Estimated by a model fitted to DFT

{"formula": "titanium silicon carbide (0001) (P6₃/mmc) on top of calcium dialuminate (110) (C2/c)", "xc": "ML-estimated r²SCAN+rVV10", "remark": "this method failed a lab check: work of separation", "work of separation per unit area [J/m²]": 2.4}
{"formula": "palladium monotelluride (101̄0) (P6₃/mmc) on top of copper aluminum ditelluride (110) (I4̄2d)", "xc": "ML-estimated r²SCAN+rVV10", "remark": "this method failed a lab check: work of separation", "work of separation per unit area [J/m²]": 0.9}